Estimated by a model fitted to DFT

ML-predicted HSE06 predicts that the Ta-Fe pair (Ta$_\text{Al}$–Fe$_\text{Al}$) in AlN (remark: shallow levels aren't counted) has a (0/-) thermodynamic transition level above the valence band edge of 4.83 eV.

surrogate HSE06 predicts that the Be-Si pair (Be$_\text{i}$–Si$_\text{B}$) in BN in #216 (remark: shallow levels aren't counted) has a (0/-) thermodynamic transition level above the valence band edge of 5.33 eV.

ML-predicted HSE06 gives a pair made of a vanadium dopant on a Si site and a S dopant on a Si site in 4H-SiC in #186 (remark: shallow levels aren't counted) a (+/0) thermodynamic transition level above the valence band edge of 2.21 eV.

ML-HSE06 gives Zr on Y's site next to interstitial Ni in cubic Y2O3 in Ia-3 (remark: shallow levels aren't counted) a (+/0) thermodynamic transition level above the valence band edge of 4.92 eV.

surrogate HSE06 predicts that the Co-Ca pair (Co$_\text{i}$–Ca$_\text{Ga}$) in GaN (remark: shallow levels aren't counted) has a (2+/+) thermodynamic transition level above the valence band edge of 0.52 eV.

ML-predicted HSE06 predicts that interstitial Cu next to interstitial Li in monoclinic HfO2 in P21/c (remark: shallow levels aren't counted) has a (0/2-) thermodynamic transition level above the valence band edge of 5.6 eV.

ML-HSE06 gives the K-Al pair (K$_\text{Sn}$–Al$_\text{Sn}$) in rutile SnO$_{2}$ in #136 (remark: shallow levels aren't counted) a (2-/3-) thermodynamic transition level above the valence band edge of 1.87 eV.

estimated HSE06 gives the Mg-Li pair (Mg$_\text{Zr}$–Li$_\text{Zr}$) in monoclinic ZrO$_{2}$ (remark: shallow levels aren't counted) a (0/-) thermodynamic transition level above the valence band edge of 1.06 eV.

estimated HSE06 gives the S-Mn pair (S$_\text{O}$–Mn$_\text{In}$) in bixbyite In$_{2}$O$_{3}$ (remark: shallow levels aren't counted) a (6+/4+) thermodynamic transition level above the valence band edge of 0.54 eV.

surrogate HSE06 predicts that a pair made of a Ta dopant on a B site and a Cu dopant on a B site in cubic boron monoarsenide (remark: shallow levels aren't counted) has a (+/0) thermodynamic transition level above the valence band edge of 0.41 eV.

ML-predicted HSE06 predicts that the N-Te pair (N$_\text{i}$–Te$_\text{O}$) in zircon-type ZrSiO$_{4}$ (remark: shallow levels aren't counted) has a (+/0) thermodynamic transition level above the valence band edge of 3.06 eV.

estimated HSE06 gives the vacancy-Sr pair (V$_\text{O}$–Sr$_\text{Ge}$) in alpha-quartz GeO$_{2}$ (remark: shallow levels aren't counted) a (2+/+) thermodynamic transition level above the valence band edge of 1.21 eV.

estimated HSE06 gives the Ba-Ag pair (Ba$_\text{Zn}$–Ag$_\text{Zn}$) in ZnO (remark: shallow levels aren't counted) a (+/0) thermodynamic transition level above the valence band edge of 0.3 eV.

ML-estimated HSE06 gives the Co-Cu pair (Co$_\text{i}$–Cu$_\text{Sc}$) in cubic Sc$_{2}$O$_{3}$ in #206 (remark: shallow levels aren't counted) a (3+/2+) thermodynamic transition level above the valence band edge of 0.77 eV.

ML-HSE06 predicts that the Ti-Na pair (Ti$_\text{W}$–Na$_\text{W}$) in 2H-WS$_{2}$ in #194 (remark: shallow levels aren't counted) has a (2-/3-) thermodynamic transition level above the valence band edge of 1.15 eV.

ML-HSE06 predicts that the Fe-F pair (Fe$_\text{Si}$–F$_\text{O}$) in hafnon (HfSiO$_{4}$) (remark: shallow levels aren't counted) has a (0/-) thermodynamic transition level above the valence band edge of 3.96 eV.

ML-estimated HSE06 predicts that the Fe-Cl pair (Fe$_\text{Al}$–Cl$_\text{O}$) in corundum (Al$_{2}$O$_{3}$) (remark: shallow levels aren't counted) has a (0/-) thermodynamic transition level above the valence band edge of 6.84 eV.

ML-estimated HSE06 predicts that the Na-Li pair (Na$_\text{i}$–Li$_\text{i}$) in Si (remark: shallow levels aren't counted) has a (2+/0) thermodynamic transition level above the valence band edge of 0.98 eV.

surrogate HSE06 predicts that Li on Ce's site next to Y on Ce's site in ceria (CeO2) in Fm-3m (remark: shallow levels aren't counted) has a (2-/4-) thermodynamic transition level above the valence band edge of 1.73 eV.

ML-HSE06 predicts that the Te-Ta pair (Te$_\text{P}$–Ta$_\text{Ga}$) in GaP (remark: shallow levels aren't counted) has a (+/0) thermodynamic transition level above the valence band edge of 1.83 eV.

estimated HSE06 predicts that a vacancy of O next to interstitial Cu in alpha-quartz SiO2 in P3221 (remark: shallow levels aren't counted) has a (+/0) thermodynamic transition level above the valence band edge of 5.53 eV.

surrogate HSE06 gives the Te-Ge pair (Te$_\text{O}$–Ge$_\text{Ga}$) in monoclinic Ga$_{2}$O$_{3}$ (remark: shallow levels aren't counted) a (5+/3+) thermodynamic transition level above the valence band edge of 0.57 eV.

ML-predicted HSE06 gives the Na-Ga pair (Na$_\text{Mo}$–Ga$_\text{Mo}$) in 2H-MoS$_{2}$ (remark: shallow levels aren't counted) a (0/-) thermodynamic transition level above the valence band edge of 0.01 eV.

ML-predicted HSE06 gives the Fe-Lu pair (Fe$_\text{i}$–Lu$_\text{Ti}$) in rutile (TiO$_{2}$) (remark: shallow levels aren't counted) a (3+/2+) thermodynamic transition level above the valence band edge of 0.35 eV.